Surrogate-model predictions

Formula & Method & Remark & Work of separation [J/m2] \\
\hline
Hf(0001)–KTaO3(110) interface & ML-predicted r2SCAN+rVV10 & this method failed a lab check: a work of adhesion's change between two substrates & 2.29 \\
Pmmm KAuO2(010) on I4/mmm XeF2(101) & ML-predicted r2SCAN+rVV10 & - & 0.21 \\
TmTl(111) (Pm-3m) covered by Ir(111) (Fm-3m) & ML-predicted r2SCAN+rVV10 & - & 3.57 \\
P63/mmc RhTe(10-10) on Pbam Ti9Se2(010) & ML-predicted r2SCAN+rVV10 & - & 1.56 \\